| compound | space group | method | remark | highest phonon wavenumber at q = 0 (without LO–TO splitting) [cm-1] |
|---|---|---|---|---|
| O8TeZr3 | P21 | ML-r2SCAN | without LO-TO splitting | 782 |
| BrF5MoTl3 | Cm | ML-r²SCAN+U | without LO-TO splitting | 491 |
| Zr20TiB3N16 | C2/m | ML-r2SCAN | without LO-TO splitting | 646 |
| BO4ReSeTi6 | Cmcm | ML-r2SCAN | without LO-TO splitting | 711 |
| AlCrInO6Y | P21/c | ML-r²SCAN+U | without LO-TO splitting | 744 |
| stannite Cu2MgSe4Sn | - | ML-r2SCAN | without LO-TO splitting | 284 |
| Al2Ga2HfO8 | C2/m | ML-r2SCAN | without LO-TO splitting | 838 |
| AlMg2NbO6 | P21/c | ML-r2SCAN | without LO-TO splitting | 824 |
| B2LaLuO6 | R-3 | ML-r2SCAN | without LO-TO splitting | 1244 |
| KMgSb | P4/nmm | ML-r²SCAN+rVV10 | without LO-TO splitting | 268 |
| GdMo2O8Rb | P2/c | ML-r2SCAN | without LO-TO splitting | 952 |
| HI3 | P-1 | ML-r²SCAN+rVV10 | without LO-TO splitting | 1143 |
| SrInReO6 | P-31c | ML-r2SCAN | without LO-TO splitting | 776 |
| Hg5O2Sb2 | P4/mmm | ML-r²SCAN+rVV10 | without LO-TO splitting | 403 |
| As2O6Rb2Sr | C2/m | ML-r2SCAN | without LO-TO splitting | 837 |
| CdSe2 | P-421m | ML-HSE06 | without LO-TO splitting | 248 |
| CaNi2F8 | I422 | ML-r2SCAN | without LO-TO splitting | 647 |
| Ni3O4 | P-1 | ML-r²SCAN+U | without LO-TO splitting | 622 |
| AgSe2SrTeY | P-4m2 | ML-r²SCAN+rVV10 | without LO-TO splitting | 183 |
| Sr2TaO4 | Cm | ML-r2SCAN | without LO-TO splitting | 736 |
| Mg2NiO5Zn2 | P-1 | ML-r2SCAN | without LO-TO splitting | 580 |
| CaCdFS2 | Amm2 | ML-r²SCAN+rVV10 | without LO-TO splitting | 464 |
| Rb4Bi3SbTe3S9 | Cm | ML-r²SCAN+rVV10 | without LO-TO splitting | 347 |
| GaMnO5Sr2 | Pnma | ML-r²SCAN+U | without LO-TO splitting | 736 |
| Ge2O7Y2 | P21/m | ML-r²SCAN+rVV10 | without LO-TO splitting | 897 |
| CuHKO5Se | P21/m | ML-r²SCAN+rVV10 | without LO-TO splitting | 3775 |
| AlFeNa2O12Si4 | C2 | ML-r²SCAN+U | without LO-TO splitting | 1094 |
| As2CoLi2O8 | P-1 | ML-r²SCAN+U | without LO-TO splitting | 910 |
| O5PVZn | P1 | ML-r²SCAN+U | without LO-TO splitting | 1082 |
| KO8S2V | R-3 | ML-r²SCAN+U | without LO-TO splitting | 1254 |
| GeW2S6 | I4/mmm | ML-r²SCAN+rVV10 | without LO-TO splitting | 442 |
| BaHgO2 | R-3m | ML-r2SCAN | without LO-TO splitting | 670 |